Rough figures, taken from calculations and perturbed at random

approximate HSE06 gives an extra Cu atom between lattice sites directly beside N at a site normally held by O in alpha-Al2O3 a fixed-charge binding energy (q = +2) of 0.64 eV. approximate HSE06 predicts that the Li_Zn-F_i pair in crystalline InGaZnO4, with Ga and Zn ordered in rows (remark: Li_Zn–F_i can rearrange into a lower defect; F_i can rearrange into a lower defect) has a charge-conserving binding energy for Li_Zn(-1) + F_i(-1) → Li_Zn–F_i(-2) of -0.44 eV. approximate HSE06 gives the V_Mg-H_i pair in rock-salt MgO a transition level above valence band (+1/0) of -0.3 eV. approximate HSE06 predicts that boron on the silicon site next to phosphorus on the silicon site in diamond cubic Si has a binding energy (positive if they attract) (B_Si(-1) + P_Si(+1) → B_Si–P_Si(0)) of 0.11 eV.